compound  space group  case  method  remark  mid-gap defect formation energy in the most favourable chemical-potential limit [eV]
Sr4Ti3O10  I4/mmm  In_Ti center  an ML model of the study of a defect (r2SCAN, against HSE06's band edges, with one trapped carrier's self-interaction removed)  further charges may be stable  0.37
zirconium silicate  I4_1/a  Nb_Si center  an ML model of the study of a defect (r2SCAN, against HSE06's band edges)  further charges may be stable  0.30